Cs$_{8}$O$_{5}$N$_{9}$SeF (P1, No. 1) | ML-HSE06 | estimated E$_{g}$: 2.98 eV
In$_{2}$HgCu$_{2}$Se$_{5}$ (Cm, No. 8) | ML-HSE06 | estimated E$_{g}$: 0.35 eV
C28H20Cl6CaN4 (P-1) | ML-HSE06 | estimated E$_{g}$: 3.25 eV
SnPdK$_{2}$S$_{4}$ (I4/mcm, No. 140) | ML-HSE06 | estimated E$_{g}$: 2.60 eV
Ga$_{2}$BeGe$_{2}$O$_{8}$ (I4$_{1}$/acd, No. 142) | ML-DD-RSH-CAM with spin-orbit coupling | estimated E$_{g}$: 6.62 eV
B2 Cs2 Se6 Zn1 (No. 2) | ML-HSE06 | estimated E$_{g}$: 2.71 eV
C$_{40}$H$_{24}$PdBi$_{6}$O$_{6}$ (P$\bar{1}$, No. 2) | ML-HSE06 | estimated E$_{g}$: 2.30 eV
Fr4Sr3CaIr4 (P4/nmm) | ML-HSE06 with spin-orbit coupling | estimated E$_{g}$: 0.20 eV
BaSrMgSbP (Cmc21) | ML-HSE06 | estimated E$_{g}$: 1.32 eV
LiRbSiOSe$_{2}$ (C2/m, No. 12) | ML-HSE06 | estimated E$_{g}$: 3.92 eV
GeZrSi$_{2}$O$_{8}$ (I$\bar{4}$m2, No. 119) | ML-DD-r²SCANH with spin-orbit coupling | estimated E$_{g}$: 7.83 eV
C5H12ClNO2 (P21) | ML-HSEsol | estimated E$_{g}$: 6.94 eV